Estimates for ideal, clean interfaces

According to ML-predicted r2SCAN+rVV10, P-3m1 Co2AlSi2(01-11) on P-3m1 Ni2In3(0001) has a work of separation W_sep of 1.9 J/m². At the ML-predicted r2SCAN+rVV10 level, orthorhombic ruthenium diboride (001) on an orthorhombic indium(I) bromide (010) substrate (remark: this method failed a lab check: work of separation) shows a work of separation W_sep of 1.5 J/m². According to ML-predicted r2SCAN+rVV10, vanadium(110)/calcium fluoride (110) (remark: this method failed a lab check: a work of adhesion's change between two substrates) has a work of separation W_sep of 0.7 J/m². At the ML-predicted r2SCAN+rVV10 level, rhombohedral diyttrium carbide (101̄4) on a tetragonal lanthanum oxybromide (001) substrate (remark: this method failed a lab check: work of separation) shows a work of separation W_sep of 0.5 J/m². According to ML-predicted r2SCAN+rVV10, platinum(111)/vanadium monoboride (101) (remark: this method has passed no lab check, and failed one on pairs that react) has a work of separation W_sep of 4.5 J/m². At the ML-predicted r2SCAN+rVV10 level, vanadium(110)/ceria(111) (remark: this method failed a lab check: a work of adhesion's change between two substrates) shows a work of separation W_sep of 3.5 J/m². According to ML-predicted r2SCAN+rVV10, I4/mcm Mo2B(101) on P63/mmc MoSe2(0001) (remark: this method failed a lab check: work of separation) has a work of separation W_sep of 1.4 J/m². According to ML-predicted r2SCAN+rVV10, Fm-3m MgS(100) on P4/nmm WO3(001) has a work of separation W_sep of 0.6 J/m². According to ML-predicted r2SCAN+rVV10, cubic scandium trialuminide (110) on an orthorhombic barium titanate (010) substrate (remark: this method failed a lab check: work of separation) has a work of separation W_sep of 1.9 J/m². According to ML-predicted r2SCAN+rVV10, rhombohedral MgAl₂Se₄(0001) on a cubic SiC₂N₄(110) substrate has a work of separation W_sep of 0.1 J/m². According to ML-predicted r2SCAN+rVV10, Pm-3m BaNbO3(100) on P-3m1 Pr2O2S(0001) (remark: this method failed a lab check: work of separation) has a work of separation W_sep of 1.4 J/m². At the ML-predicted r2SCAN+rVV10 level, orthorhombic scandium digermanide (021) on a cubic LaPd₃(110) substrate shows a work of separation W_sep of 3 J/m². At the ML-predicted r2SCAN+rVV10 level, hexagonal Pd₂Ge(101̄0) on a rock-salt cadmium oxide (100) substrate (remark: this method failed a lab check: work of separation) shows a work of separation W_sep of 1.8 J/m². At the ML-predicted r2SCAN+rVV10 level, cubic indium phosphide (100) on a cubic zinc selenide (100) substrate shows a work of separation W_sep of 2.6 J/m². At the ML-predicted r2SCAN+rVV10 level, monoclinic titanium monoxide (201) on a trigonal SrZn₂As₂(101̄1) substrate (remark: this method failed a lab check: work of separation) shows a work of separation W_sep of 1.7 J/m². At the ML-predicted r2SCAN+rVV10 level, cubic SrPd₂(110) on a cubic SrTl(110) substrate shows a work of separation W_sep of 1.9 J/m². According to ML-predicted r2SCAN+rVV10, orthorhombic silver(III) oxide (010) on a gallium selenide (0001) [P6₃/mmc] substrate has a work of separation W_sep of 0.7 J/m². According to ML-predicted r2SCAN+rVV10, tetragonal BST50(110) [perovskite (100)] on a tetragonal BaCu₂O₂(001) substrate has a work of separation W_sep of 2.6 J/m². At the ML-predicted r2SCAN+rVV10 level, orthorhombic ruthenium diboride (100) on an α-GaGeTe(0001) substrate (remark: this method failed a lab check: work of separation) shows a work of separation W_sep of 0.7 J/m². At the ML-predicted r2SCAN+rVV10 level, rhombohedral RbDyO₂(101̄4) on a rhombohedral Ba₂NF(011̄2) substrate shows a work of separation W_sep of 0.5 J/m². According to ML-predicted r2SCAN+rVV10, monoclinic zirconium trisulfide (001) on a trigonal barium antimonate (101̄1) substrate has a work of separation W_sep of 0.3 J/m². According to ML-predicted r2SCAN+rVV10, osmium(0001)/Al-terminated Nb₂AlC(0001) (remark: this method has passed no lab check, and failed one on pairs that react) has a work of separation W_sep of 4.7 J/m². At the ML-predicted r2SCAN+rVV10 level, cubic LaPt₂(111) on an orthorhombic aluminum titanate (010) substrate (remark: this method failed a lab check: work of separation) shows a work of separation W_sep of 1.5 J/m². At the ML-predicted r2SCAN+rVV10 level, Fd-3m ZrW2(110) on Pm-3m Cu3Au(100) shows a work of separation W_sep of 4.4 J/m².